Calculated results with some random noise added

| Crystal | Space group | Case | Functional | Complex binding energy (neutral defects, positive means attraction) [eV] |
|---|---|---|---|---|
| ZrHfO₄ | #7 | Hᵢ-Ga_Hf, an ordered alloy | approximate hybrid DFT (HSE06) | 4.97 |